Surrogate-model predictions for known or invented materials (not calculations)

With ML-r2SCAN, we obtain for a (10-12) slab of InGaO₃ (space group P6₃/mmc) (from the bulk band edges) an ionization energy of 7.78 eV. With ML-HSE06, we obtain for a (10-12) slab of Mg₂SrS₃ (space group P-3m1) (from the bulk band edges) an ionization energy of 5.30 eV.